Estimates, from a fitted model

Columns: ML-estimated bulk modulus B [GPa]; ML-estimated formation enthalpy [eV/atom]
Sb0.6As1.4, 45.6 -0.04
K0.9Cs0.1, 3.08 -0.02
Mn0.9Ni0.1Se, 49.8 -0.75
SrClO2, 40.8 -2.0
Ni2Mo3C0.5N0.5, 339 -0.16
ordered Cs0.4Rb0.6H, 9.6 -0.28
Al4Si2GeI4O22, 51 -2.0
As0.2P0.8, 29.9 -0.04
FeOBr, 32.6 -1.3
Co3Te, 93 -0.02
YPPd3, 135 -1.0
F2, 4.01 -0.22
LaMn0.47Ga0.53O3, 162 -3.0
NiO2, 75 -0.77
Cs3Li2TeICl2, 16.0 -1.7
Sn2Br3, 20.4 -0.80